Estimated by a model fitted to DFT

| Compound | Method | Remark | W_sep [J/m2] |
|---|---|---|---|
| hexagonal ZnO(10-10) deposited on rhombohedral RbHoSe2(10-11) | ML-estimated r2SCAN+rVV10 | - | 0.68 |
| cubic HfN(100) deposited on rhombohedral BaNiF6(10-10) | ML-estimated r2SCAN+rVV10 | this method failed a lab check: work of separation | 3.95 |
| Pm-3m VIr3(100) on Fm-3m CaF2(110) | ML-estimated r2SCAN+rVV10 | this method failed a lab check: work of separation | 1.02 |
| tetragonal Mn2Au(001) deposited on orthorhombic Sc2Te3(001) | ML-estimated r2SCAN+rVV10 | this method failed a lab check: work of separation | 1.28 |
| rhombohedral CaSnO3(0001) deposited on cubic K2Se(111) | ML-estimated r2SCAN+rVV10 | - | 1.17 |
| Au(111) bonded to PbWO4(101) | ML-estimated r2SCAN+rVV10 | this method failed a lab check: a work of adhesion's change between two substrates | 0.56 |
| rhombohedral PtCoO2(0001) deposited on rhombohedral InF3(11-20) | ML-estimated r2SCAN+rVV10 | this method failed a lab check: work of separation | 2.46 |
| Cd(0001) bonded to Mo2N(101) | ML-estimated r2SCAN+rVV10 | this method has passed no lab check, and failed one on pairs that react | 1.77 |
| P63/mmc V2AlC(0001) on Cm ScAl3N4(010) [wurtzite (11-20)] | ML-estimated r2SCAN+rVV10 | this method failed a lab check: work of separation | 2.82 |
| cubic VN(100) deposited on cubic NbRuSb(100) | ML-estimated r2SCAN+rVV10 | this method failed a lab check: work of separation | 1.63 |
| monoclinic Pd7Se2(10-1) deposited on orthorhombic SrRuO3(010) | ML-estimated r2SCAN+rVV10 | - | 1.97 |
| hexagonal V2AlC(0001) deposited on hexagonal Co(0001) | ML-estimated r2SCAN+rVV10 | - | 5.3 |
| P-1 CaGe2O5(010) on I4/mmm XeF2(101) | ML-estimated r2SCAN+rVV10 | - | 0.42 |
| tetragonal TiAl3(001) deposited on cubic LuPd(100) | ML-estimated r2SCAN+rVV10 | - | 3.15 |
| trigonal SrZn2P2(10-11) deposited on trigonal CaZn2P2(10-11) | ML-estimated r2SCAN+rVV10 | - | 1.32 |
| monoclinic Ba2TiO4(010) deposited on orthorhombic Zn2SnO4(101) [spinel (111)] | ML-estimated r2SCAN+rVV10 | - | 1.69 |
| tetragonal Co2B(211) deposited on tetragonal IrO2(101) | ML-estimated r2SCAN+rVV10 | - | 3.22 |
| Pm-3m ScAl3(110) on Pmmn CuTe(001) | ML-estimated r2SCAN+rVV10 | - | 1.08 |
| Fm-3m Ag(110) on Im-3m Fe(110) | ML-estimated r2SCAN+rVV10 | - | 2.74 |
| cubic NiMnSb(111) deposited on hexagonal ScB2(11-20) | ML-estimated r2SCAN+rVV10 | - | 3.42 |
| tetragonal RuO2(110) deposited on cubic GaN(110) | ML-estimated r2SCAN+rVV10 | this method failed a lab check: work of separation | 0.98 |
| cubic PrCd(100) deposited on rhombohedral Ni3C(11-23) | ML-estimated r2SCAN+rVV10 | - | 3.64 |
| cubic TaC(100) deposited on hexagonal Ti2AlN(0001) | ML-estimated r2SCAN+rVV10 | - | 3.92 |
| cubic PtSn2(111) deposited on cubic VN(100) | ML-estimated r2SCAN+rVV10 | - | 0.91 |
| tetragonal MnPt(001) deposited on hexagonal YCu5(10-10) | ML-estimated r2SCAN+rVV10 | - | 3.37 |
| monoclinic ZnAs2(100) deposited on tetragonal BaO2(001) | ML-estimated r2SCAN+rVV10 | - | 1.08 |
| cubic CsPbCl3(110) deposited on monoclinic Gd3BiO3(100) | ML-estimated r2SCAN+rVV10 | - | 0.55 |
| tetragonal NbGa3(001) deposited on tetragonal NdSF(001) | ML-estimated r2SCAN+rVV10 | this method failed a lab check: work of separation | 1.71 |
| rhombohedral PtCoO2(11-20) deposited on trigonal SiTe2(0001) | ML-estimated r2SCAN+rVV10 | - | 1.26 |
| Pm-3m ScAl3(100) on Pnma NdScO3(101) | ML-estimated r2SCAN+rVV10 | this method failed a lab check: work of separation | 1.83 |
| Pm-3m Ni3Si(100) on Im-3m Cr(100) | ML-estimated r2SCAN+rVV10 | - | 4.21 |
| hexagonal AuSn(10-11) deposited on orthorhombic Te2SO7(010) | ML-estimated r2SCAN+rVV10 | this method failed a lab check: work of separation | 0.23 |